At the ML-DFT-r2SCAN level, hexagonal AlRu2S (P-6m2) shows an estimated bandgap energy of 0.00 eV. At the ML-DFT-HSE06 level, hexagonal Li4MnO3 (P6_3/mmc) shows an estimated bandgap energy of 3.67 eV. According to ML-r2SCAN+rVV10, amorphous Al0.46W0.23B0.23Ti0.08O1.885 (remark: a learned potential made the glass) has an E_form of -2.74 eV atom⁻¹. According to ML-r2SCAN+rVV10, Rh2Si2Se (P2/m) has an estimated bandgap energy of 0.00 eV. At the ML-r2SCAN+D3 level, amorphous Ge23S8Se69 (remark: a learned potential made the glass) shows an estimated E_g excluding tail states of 1.84 eV. According to ML-r2SCAN with HSE06's shift, amorphous Hf0.65Ti0.18Mg0.17O1.83 (remark: a learned potential made the glass; this method failed a lab check) has an estimated Tauc gap energy E_T of 4.38 eV. At the ML-r2SCAN with HSE06's shift level, amorphous Si60B40 oxynitride with 32% N (remark: a learned potential made the glass; this method failed a lab check) shows an estimated Tauc gap energy E_T of 5.43 eV. According to ML-r2SCAN+rVV10 with HSE06 band edges, a film of TiAl(101) on Sn-terminated SrSnO3(010) (orthorhombic perovskite type) has a Schottky barrier height for electrons of 0.09 eV. At the ML-r2SCAN+rVV10 level, amorphous Al0.5Ge0.42Y0.08OxNy (N/(N+O) = 0.49) (remark: a learned potential made the glass) shows an E_form of -1.78 eV atom⁻¹. At the ML-r2SCAN+U level, 1:2 ordered perovskite barium magnesium tantalate shows an effective hole mass of 2.19 m_e. At the ML-r2SCAN+rVV10 level, amorphous Ag5Sb16Te72Zn7 (remark: a learned potential made the glass) shows a Young's modulus of 23.7 GPa. According to ML-DFT-HSE06, tetragonal La17NaTe32Zn6 (P-4) has an estimated bandgap energy of 1.46 eV. According to ML-DFT-r2SCAN, crystalline Y3Pt in contact with HfSiO4 (remark: a learned potential made the glass) has a work of separation with slabs frozen at the interface geometry of 3.26 J m⁻². At the ML-DFT-r2SCAN level, the (11-21) hexagonal B3Co7Gd2 surface (P6/mmm) shows a surface energy σ of 2.22 J m⁻². At the ML-r2SCAN+rVV10 level, the Ca3WO6(010) (P2_1/c)/CaWO4(001) (I4_1/a) interface (remark: this method failed a lab check) shows a work of interfacial separation of 1.58 J m⁻². According to ML-DFT-r2SCAN, amorphous Zn0.38Al0.22In0.2P0.2O1.51 (remark: a learned potential made the glass) has an ε(0) of 10.1. At the ML-DFT-HSE06 level, CsRb3Sr4As4 (P4mm) shows an estimated bandgap energy of 1.54 eV. At the ML-DFT-r2SCAN level, amorphous Ir69Si21W10 (remark: a learned potential made the glass) shows an E_form of -0.18 eV atom⁻¹. According to ML-DFT-r2SCAN, Cs2InAs2 (Cmcm) has an enthalpy of formation of -0.57 eV atom⁻¹. According to ML-r2SCAN+U+rVV10, the (211) cubic calcium molybdate surface (Ia-3d) has a VBM depth below vacuum of 7.58 eV. According to an ML model of a dielectric-dependent hybrid + SOC, β-Al0.25In0.25Ga1.5O3/β-Al1.25Ga0.75O3 on β-Al1.25In0.5Ga0.25O3(−201) (remark: this method failed a lab check) has a barrier height for electrons going from β-Al0.25In0.25Ga1.5O3 to β-Al1.25Ga0.75O3 of 0.86 eV. According to ML-r2SCAN+rVV10, the Ag(111) (Fm-3m)/Ba5Sb4(201) (Cmce) interface, lattice match 2 (remark: this method failed a lab check) has a work of interfacial separation of 1.11 J m⁻². According to ML-r2SCAN+rVV10, a film of Ni(001) on TaN-terminated Ta2N(11−21) (ε-Fe2N type) (remark: this method failed a lab check) has a work of separation (WoS) of 4.56 J m⁻². According to ML-r2SCAN+rVV10 with HSE06 band edges, the VS2/GaTe monolayer junction (remark: this method failed a lab check) has a Schottky barrier height for electrons of 1.61 eV. At the ML-r2SCAN+U level, the P–Fe antisite pair in triclinic iron phosphate (P-1) (charge: 0) shows a formation energy of a close antisite pair of 2.99 eV. At the ML-r2SCAN+rVV10 level, rhombohedral As3La4 (R-3m) shows a bulk modulus B_0 of 48.9 GPa. At the ML-r2SCAN with hybrid band edges level, amorphous Nb0.8Y0.2O2.3 on InGaAs2 (remark: a learned potential made the glass; this method failed a lab check) shows a barrier height for electrons going from InGaAs2 to Nb0.8Y0.2O2.3 of 1.66 eV. At the ML-r2SCAN+rVV10 with HSE06 band edges level, the VS2/InSe monolayer junction (remark: this method failed a lab check) shows a Schottky barrier height for electrons of 1.40 eV. At the ML-r2SCAN+rVV10 with HSE06 band edges level, CuGaSe2(110) (I-42d) with a CdTe(100) (F-43m) overlayer shows a barrier height for holes going from CdTe to CuGaSe2 of 0.00 eV. According to ML-r2SCAN+rVV10 with HSE06 band edges, Fm-3m Al(111) on I-42d SiO2(101), fit 2 (remark: this method failed a lab check) has a Schottky barrier height for electrons of 2.80 eV. According to ML-r2SCAN with HSE06 band edges, Ni3Ge on F-terminated diamond(001) (remark: this method failed a lab check) has a Schottky barrier height for electrons of 1.59 eV. According to ML-DFT-HSE06, triclinic CaCoO7V2 (P-1) has an estimated bandgap energy of 3.30 eV.